# Properties predicted by machine learning for materials that may not exist (not first-principles results)

Calculations on amorphous Sb51Se24Si19As6 with an ML model of a learned potential yield a density of 4.9 g/cm³.
With ML-DFT-r2SCAN, we obtain for zirconium manganese silicide (Zr2MnSi2) (P-4m2, no. 115) a formation energy of -0.8 eV/atom.